Estimates, from a fitted model

compound | ML-estimated volume per atom [Å³]
Li₄Sb₂Ta: 18.73
TmGaI₆: 40.1
AgK₃Te₂: 39.9
NiO₂: 9.76
W₂ZnSmO₈: 12.46
Ca3ZnB2PtO9: 11.25
BrC₄H₄NaO₅: 11.75
C₅H₅FSe: 11.08